Crystal	Space group	Case	Functional	Result
Sr2PtAu	P4/mmm	(102) surface	an ML model of the study of adsorption in HSE06 (starting from r2SCAN's structures)	O adsorption energy (HSE06) -0.12 eV
Ba3Co2O6 (11-20)	R-3c, #167	-	an ML model of the study of adsorption in HSE06+D4 (starting from r2SCAN's structures)	adsorption energy of hydrogen from HSE06 with the D4 dispersion correction -1.47 eV
Ti3Tc2Sn (0 0 1)	P4/mmm, #123	-	ML-RPBE	Ead of Cl using RPBE -2.03 eV
Zr13Nb21In3N32 (0 2 3)	Cmcm, #63	-	ML-r2SCAN	r²SCAN adsorption energy of H -0.83 eV
Ti3Fe4Si4	Immm	(001) surface	ML-r2SCAN	r²SCAN adsorption energy of H -0.81 eV
LuTiGe	Pnma	(101) surface	an ML model of the study of adsorption in HSE06+D4 (starting from r2SCAN's structures)	adsorption energy of nitrogen from HSE06 with the D4 dispersion correction -2.98 eV
Mg2CuAl (0 0 1)	P4mm, #99	-	an ML model of the study of adsorption in HSE06 (starting from r2SCAN's structures)	O adsorption energy (HSE06) -1.60 eV
SiBi	P63/mmc	(11-20) surface	ML-RPBE	Ead of Cl using RPBE -0.91 eV